ML-r2SCAN meta-GGA gives amorphous Zn39Sn29Si21In11 oxide (remark: a learned potential made the glass) a DC dielectric constant of 11.9.